| formula | method | specific interfacial energy [J m⁻²] |
|---|---|---|
| V3Si on a 4H-SiC (000-1) substrate | ML-r2SCAN | 1.97 |
| MoN on an AlN (000-1) substrate | ML-r2SCAN | -2.11 |
| HfGa3 on an InP (110) substrate | ML-r2SCAN | 0.85 |
| Ti2AlN on a H-terminated diamond (110) substrate | ML-r2SCAN | 0.59 |
| NiP on a Si (111) substrate, with P segregation | ML-r2SCAN | 0.72 |
| YZn12 on a diamond (111) substrate | ML-r2SCAN | 3.31 |
| TaSn2 on Ge(111) | ML-r2SCAN | 0.83 |
| YCo3 on a BP (001) substrate | ML-r2SCAN | 0.61 |
| Pt2Ga3 on a BAs (110) substrate | ML-r2SCAN | 1.22 |
| Ti2Pd3 on O-terminated diamond(001) | ML-r2SCAN | -4.45 |
| Nb2Se3 on a 6H-SiC (0001) substrate | ML-r2SCAN | 2.08 |
| Zr5Si3 on GaN(10-10) | ML-r2SCAN | 0.70 |
| Ca5Au3 on β-Ga2O3(100) | ML-r2SCAN | -3.21 |
| Nb5Si3 on an AlAs (110) substrate | ML-r2SCAN | 1.48 |
| YC2 on F-terminated diamond(111) | ML-r2SCAN | -5.00 |
| ZrNi3 on a β-Ga2O3 (-201) substrate | ML-r2SCAN | -1.11 |
| LaIr5 on a GaAs (110) substrate | ML-r2SCAN | -0.45 |
| ScGa on a Si (111) substrate, with Sc segregation | ML-r2SCAN | -0.10 |
| YB12 on ZnO(0001) | ML-r2SCAN | -2.03 |
| Zr2Ag on H-terminated diamond(001) | ML-r2SCAN | 1.58 |
| RuB2 on diamond(110) | ML-r2SCAN | 4.22 |
| TaAl3 on 4H-SiC(000-1) | ML-r2SCAN | 1.73 |
| W5Si3 on a diamond (111) substrate | ML-r2SCAN | 3.46 |
| Hf5Si3 on a 3C-SiC (001) substrate | ML-r2SCAN | 1.95 |
| ScPd2Ga on an AlP (110) substrate | ML-r2SCAN | 0.53 |
| NbAl3 on an InGaAs2 (110) substrate | ML-r2SCAN | 1.24 |
| Ta2AlC on a BP (110) substrate | ML-r2SCAN | 1.00 |
| YAg on an α-Ga2O3 (11-20) substrate | ML-r2SCAN | -5.79 |
| V3Pt on a CdS (000-1) substrate | ML-r2SCAN | 0.54 |
| RhPb on a 3C-SiC (110) substrate | ML-r2SCAN | 1.50 |
| Zr5Si3 on a β-Ga2O3 (-201) substrate | ML-r2SCAN | -2.82 |
| PtGa2 on ZnS(110) | ML-r2SCAN | 0.97 |